hexagonal LaY$_2$Nb$_{10}$P$_{11}$(10-10) (space group P6/mmm, no. 191) by ML-RPBE -> CO adsorption energy (RPBE) -1.6 eV
monoclinic Ca$_8$Pd$_2$Ga (space group C2/m, no. 12) by ML-r²SCAN -> bulk modulus B$_0$ 28 GPa
AcScO2S (space group P4mm), neutral O vacancy, O-rich by ML-r²SCAN -> formation enthalpy 6.9 eV
Pd(100) [Fm-3m]/K2PtCl6(110) [Fm-3m] by ML-r²SCAN+rVV10 (remark: this method failed a lab check) -> W$_{sep}$ 0.9 J/m²
monoclinic Zr$_2$Co$_2$Sb$_7$(1 1 -1) (space group C2/m, no. 12) by ML-r²SCAN -> chlorine adsorption energy calculated with the r²SCAN functional -1.3 eV
monoclinic HfMg$_6$Mo$_2$(4 0 -1) (space group C2/m, no. 12) by ML-r²SCAN -> work function 3.7 eV
tetragonal KNaLa$_2$V$_2$O$_8$ (space group P4mm, no. 99) by ML-r²SCAN -> bulk modulus B$_0$ 99 GPa
Ba2MnF8 (space group Immm) by ML-HSE06 -> estimated energy gap 4.4 eV
orthorhombic Sn$_2$TaO$_2$N$_3$ (space group Cmcm, no. 63) by ML-r²SCAN -> rigidity modulus 89 GPa
AlGaN$_2$(000-1) covered by SrGe by ML-r²SCAN with HSE06 band edges (remark: this method failed a lab check) -> n-type SBH 2.5 eV
AlVS4 (space group R3c) by ML-r²SCAN -> conduction-band effective mass 3 mₑ
RbRa2BiO5 (space group Immm), (103) surface by ML-r²SCAN+U+rVV10 -> surface energy γ 0.8 J/m²
In0.5Ga0.5As0.8125P0.1875/InAs0.875Sb0.125 on InAs(001) by ML-HSE06+SOC (remark: this method failed a lab check) -> valence band step from InAs$_{0.875}$Sb$_{0.125}$ to In$_{0.5}$Ga$_{0.5}$As$_{0.8125}$P$_{0.1875}$ 0.0 eV
Mg$_{0.5}$Si$_{0.44}$Al$_{0.06}$O$_x$ glass by ML-r²SCAN (remark: a learned potential made the glass) -> E$_{form}$ -2.9 eV per atom
tetragonal Ti$_5$VIn$_2$ (space group P-4m2, no. 115) by ML-r²SCAN -> rigidity modulus 52 GPa
junction between InP$_{0.5}$As$_{0.5}$ and GaSb$_{0.5}$As$_{0.5}$ (substrate: GaSb(001)) by ML-HSE06+SOC (remark: this method failed a lab check) -> conduction band step from InAs$_{0.5}$P$_{0.5}$ to GaAs$_{0.5}$Sb$_{0.5}$ 0.2 eV